Machine-learning estimates, not calculations

Q: What does surrogate r2SCAN+rVV10 give for Ccce AuSn4(010) on Pm-3m Ti3AlN(100)?
A: The ideal work of separation (W_sep) is 2.29 J m-2.

Task: estimate the surrogate r2SCAN+rVV10 result for cubic Co₂MnSi(211) on a tetragonal bismuth oxychloride (001) substrate (remark: this method failed a lab check: work of separation).
Answer: ideal work of separation (W_sep) 0.58 J m-2

Q: What does surrogate r2SCAN+rVV10 give for tetragonal Nb₃B₂(110) on a C15 YNi₂(111) substrate?
A: The ideal work of separation (W_sep) is 3.81 J m-2.

Task: estimate the surrogate r2SCAN+rVV10 result for rhombohedral PtTe(0001) on a trigonal calcium iodide (0001) substrate (remark: this method failed a lab check: work of separation).
Answer: ideal work of separation (W_sep) 0.22 J m-2

Q: What does surrogate r2SCAN+rVV10 give for L21 Co₂FeAl(111) on a hexagonal Zr₃Al₃C₅(0001) substrate?
A: The ideal work of separation (W_sep) is 3.19 J m-2.

Task: estimate the surrogate r2SCAN+rVV10 result for BaO-terminated barium zirconate (001) covered by iridium(111) (remark: this method failed a lab check: a work of adhesion's change between two substrates).
Answer: separation work 0.94 J m-2

Task: estimate the surrogate r2SCAN+rVV10 result for orthorhombic V₂B₃(010) on a fcc gold(110) substrate.
Answer: ideal work of separation (W_sep) 3.83 J m-2

Task: estimate the surrogate r2SCAN+rVV10 result for hexagonal AuSn(10-11) on a cubic strontium chloride (110) substrate (remark: this method failed a lab check: work of separation).
Answer: ideal work of separation (W_sep) 0.45 J m-2

Task: estimate the surrogate r2SCAN+rVV10 result for Ti-terminated Ti₂AlC(0001) covered by hafnium(0001) (remark: this method has passed no lab check, and failed one on pairs that react).
Answer: separation work 4.2 J m-2

Task: estimate the surrogate r2SCAN+rVV10 result for tetragonal titanium trialuminide (001) on a hexagonal zinc(0001) substrate.
Answer: ideal work of separation (W_sep) 2.52 J m-2

Q: What does surrogate r2SCAN+rVV10 give for P4/mbm Hf3Ge2(110) on P4/nmm BiOI(001) (remark: this method failed a lab check: work of separation)?
A: The ideal work of separation (W_sep) is 0.7 J m-2.

Task: estimate the surrogate r2SCAN+rVV10 result for cubic tin telluride (111) on a rhombohedral NaHoS₂(0001) substrate.
Answer: ideal work of separation (W_sep) 0.63 J m-2